Task: estimate the ML-r2SCAN with HSE06 band edges result for v_S in Nd3PS3 (R3c) (remark: further charges may be stable; 4f levels left out).
Answer: acceptor level (0/-1) above Ev 1.7 eV

Q: What does ML-r2SCAN and HSE06 give for Dion–Jacobson Ta3Ba2CsO10?
A: The electronic contribution to the dielectric constant is 3.9.

Task: estimate the ML-r2SCAN result for the (01-12) facet of TiGa2CaN4 (R-3m).
Answer: ionization energy 3.9 eV

Task: estimate the ML-HSE06 + SOC result for the interface of Si1−xGex (x = 0.0625) with Si1−xGex (x = 0.78125), (110) orientation, at the in-plane lattice constant of Ge (remark: this method failed a lab check).
Answer: ΔEc (second layer relative to the first layer) 0.4 eV

Q: What does ML-r2SCAN give for La2Mn6Ge7Pt6 (P-42m)?
A: The G is 44 GPa.

Q: What does ML-r2SCAN give for the (11-20) surface of Mn3Cr12FeW8 (R-3m)?
A: The workfunction is 4.5 eV.

Q: What does ML-r2SCAN give for Na3Ag2Al5S10 (P21)?
A: The ε∞ (r2SCAN) is 4.2.

Task: estimate the ML-r2SCAN+rVV10 with HSE06 band edges result for monolayer WSe2 on TiS2 (remark: this method failed a lab check).
Answer: Schottky barrier height for electrons 1.9 eV

Task: estimate the ML-r2SCAN result for Zn3Mg5Se16 (R-3).
Answer: static relative permittivity 13

Q: What does ML-PBEsol give for Ga2Mg3O4 (P2_1/m)?
A: The G is 65 GPa.

Q: What does ML-r2SCAN+rVV10 with HSE06 band edges give for the cubic AgCl(100)/orthorhombic CaSc2O4(001) interface, coincidence cell 2?
A: The ΔEv (film relative to the substrate) is 0.6 eV.

Q: What does ML-r2SCAN give for MgAu deposited on diamond(001)?
A: The interfacial energy per unit area (γ_int) is 4.4 J m⁻².

Task: estimate the ML-r2SCAN result for In3Ni2Sr2 (C2/m).
Answer: Drude plasma frequency 3.7 eV

Task: estimate the ML-r2SCAN with HSE06 band edges result for H_i in KB4C2N3 (Amm2) (in the growth that favours it most) (remark: further charges may be stable).
Answer: formation energy with the Fermi level at midgap 1.7 eV

Q: What does ML-r2SCAN with HSE06's shift give for a-Nb-O-N (N/(N+O) = 0.4) (remark: a learned potential made the glass; this method failed a lab check)?
A: The predicted Tauc gap is 3.0 eV.

Q: What does ML-HSEsol give for Ca7Cd8HgTe8Se8 (P1)?
A: The predicted bandgap is 1.9 eV.

Q: What does ML-r2SCAN+rVV10 give for UK4S5 (I4)?
A: The hole effective mass mp* is 6 m₀.

Task: estimate the ML-r2SCAN+rVV10 with HSE06 band edges result for TaC(100)/ML BiOCl (remark: this method failed a lab check).
Answer: Schottky barrier height for electrons -0.5 eV

Task: estimate the ML-HSE06 + SOC result for the interface of InAs1−xSbx (x = 0.5) with In0.0625Al0.9375As0.3125Sb0.6875, (001) orientation, at the in-plane lattice constant of InAs (remark: this method failed a lab check).
Answer: ΔEv (first layer relative to the second layer) 0.4 eV

Q: What does ML-r2SCAN+rVV10 with HSE06 band edges give for tetragonal MoO2(001) on top of tetragonal ZnF2(100) (remark: this method failed a lab check)?
A: The Schottky barrier height for electrons is 1.5 eV.

Q: What does ML-r2SCAN+rVV10 give for Ni(100)/ML Sb2Te3?
A: The unrelaxed W_sep is 2.7 J m⁻².

Task: estimate the ML-r2SCAN result for the (100) facet of RuAgSc4Si4 (P4/m).
Answer: γ_surf 1.7 J m⁻²

Q: What does ML-r2SCAN give for RhGe deposited on InP(110)?
A: The interfacial energy per unit area (γ_int) is 0.8 J m⁻².

Q: What does ML-HSE06+D3 give for Pb2SrO3 (Pnma)?
A: The ΔEf is -1.7 eV atom⁻¹.

Task: estimate the ML-r2SCAN+rVV10 result for dilute B_C in C (P6_3/mmc).
Answer: solution energy relative to the elemental solute 1.0 eV

Q: What does ML-r2SCAN+rVV10 give for bilayer CdF(OH) (remark: this method failed a lab check)?
A: The work of adhesion is 0.55 J m⁻².

Q: What does ML-r2SCAN with HSE06 band edges give for TaIr deposited on AlGaN2(000-1) (remark: this method failed a lab check)?
A: The Schottky barrier height for electrons is 1.7 eV.

Task: estimate the ML-r2SCAN+rVV10 result for the (100) facet of Ce5Si4 (Pnma).
Answer: γ_surf 1.2 J m⁻²

Q: What does ML-r2SCAN with HSE06 band edges give for Ce_B in B2Sn2O5S2 (I4/mmm) (remark: further charges may be stable)?
A: The donor level (+1/0) above Ev is 1.3 eV.

Task: estimate the ML-r2SCAN result for Pd2B on 3C-SiC(110).
Answer: interfacial energy per unit area (γ_int) 1.7 J m⁻²

Q: What does ML-r2SCAN give for amorphous Sb44Ge32Se24 (remark: a learned potential made the glass)?
A: The DC dielectric constant is 33.

Task: estimate the ML-r2SCAN+rVV10 result for v_Gd⁰ in Gd2I5 (P2_1/m) (Gd-rich).
Answer: defect formation energy 1.8 eV